Estimates for ideal, clean interfaces

{"compound": "fcc Ac (111) on B2 ErMg (111)", "method": "surrogate r2SCAN+rVV10", "work of separation [J/m²]": 1.8}
{"compound": "rock-salt MgO (100) on half-Heusler YPtSb (100)", "method": "surrogate r2SCAN+rVV10", "work of separation [J/m²]": 0.7}
{"compound": "Al (001)/LiTaO3 (10−10) (lithium niobate type) interface", "method": "surrogate r2SCAN+rVV10", "remark": "this method failed a lab check: a work of adhesion's change between two substrates", "work of separation [J/m²]": 1.1}